{"formula": "Ca2Si2As3P", "sg": "C2", "case": "(100) surface", "xc": "ML-r2SCAN+rVV10", "surface energy per unit area [J/m^2]": 0.82}